Output of a DFT surrogate for materials that may not exist (not first-principles results):

Calculations on ordered Ba0.5Ca0.5O2 (space group P-1) with ML-HSE06 yield an estimated band gap with SOC of 4.5 eV.
With ML-HSE06, we obtain for Gd2AmInO6 (space group I4_1md) a refractive index n of 2.0.
With ML-r2SCAN shifted to the HSE06 gap, we obtain for Pr2Mg3Bi4S12 (space group P-1) a real part of the complex refractive index at 589 nm of 3.2.
Calculations on N2ZnCu3 (space group P6_3/m) with ML-r²SCAN yield an estimated band gap with SOC of 0.0 eV.